Surrogate-model predictions

When an orthorhombic Cr₃C₂(100)/cubic LaPt₂(100) junction is calculated with ML-predicted r²SCAN+rVV10, the work of separation is 3.3 J/m².
We ran ML-predicted r²SCAN+rVV10 on a bcc Na(110)/cubic V₃Sb(100) junction and found that its work of separation is 1.2 J/m².
We ran ML-predicted r²SCAN+rVV10 on a hexagonal ScB₂(101̄1)/tetragonal Hf₅Te₄(110) junction and found that its work of separation is 1.6 J/m².
We ran ML-predicted r²SCAN+rVV10 on Cmce CoGe2(110) on P6/mmm SrPd5(10-10) and found that its work of separation is 3.6 J/m².
We ran ML-predicted r²SCAN+rVV10 on a tetragonal TaTe₄(100)/cubic V₃Ge(110) junction and found that its work of separation is 2.8 J/m².
When an orthorhombic Nb₃B₄(001)/cubic CuCl(110) junction is calculated with ML-predicted r²SCAN+rVV10 (remark: this method failed a lab check: work of separation), the work of separation is 2.3 J/m².
We ran ML-predicted r²SCAN+rVV10 on a cubic La(111)/orthorhombic NiGe(001) junction and found that its work of separation is 2.9 J/m².
We ran ML-predicted r²SCAN+rVV10 on the B-terminated CuAl2-type W₂B(001)/Os(0001) interface (remark: this method has passed no lab check, and failed one on pairs that react) and found that its work of separation is 4.9 J/m².